# Machine-learning estimates for known or invented materials (not simulated directly)

At the ML-DD-r2SCANH with spin-orbit coupling level, hexagonal K2Y3BO4N2 (space group P63/mmc, no. 194) shows an estimated band gap of 5.08 eV. At the ML-G0W0 with spin-orbit coupling level, orthorhombic SrAl4Se7 (space group Pmn21, no. 31) shows an estimated band gap of 4.23 eV. According to ML-DFT-HSE06, rhombohedral Ti2V(PO4)3 (space group R-3c, no. 167) has an estimated band gap of 1.01 eV. According to ML-DFT-HSE06, rhombohedral Ga4B2SbTe6Se4 (space group R3m, no. 160) has an estimated band gap of 0.69 eV.